Machine-learning estimates, not calculations

monoclinic hafnium dioxide in P21/c, Sn_Hf-Lu_Hf
functional: ML-hybrid DFT (HSE06)
remark: shallow levels aren't counted
(0/+) thermodynamic transition level above the valence band edge: 0.24 eV